Surrogate-model predictions

crystal; method; remark; result
β-Mo₂N(100) on top of orthorhombic BaAg₂(011); ML-estimated r²SCAN+rVV10; -; work of interfacial separation 1.7 J/m2
α-W(111) on top of cubic HfRu(111); ML-estimated r²SCAN+rVV10; -; work of interfacial separation 7 J/m2
cubic Co₂MnSi(110) on top of tetragonal PrOI(001); ML-estimated r²SCAN+rVV10; this method failed a lab check: work of separation; work of interfacial separation 0.3 J/m2
orthorhombic La₃TaO₇(100) on top of PbFCl-type CaHBr(001); ML-estimated r²SCAN+rVV10; -; work of interfacial separation 0.3 J/m2
antiperovskite Ti₃AlC(100) on top of bcc Cr(100); ML-estimated r²SCAN+rVV10; -; work of interfacial separation 4 J/m2
monoclinic Nb₆C₅(111̄) on top of hexagonal Mg(0001); ML-estimated r²SCAN+rVV10; -; work of interfacial separation 2.6 J/m2
Bi(0001) on IrO2(101) (rutile structure); ML-estimated r²SCAN+rVV10; this method has passed no lab check, and failed one on pairs that react; work of separation (WoS) 1.1 J/m2
α-Th(111) on top of body-centered tetragonal In(101); ML-estimated r²SCAN+rVV10; -; work of interfacial separation 2 J/m2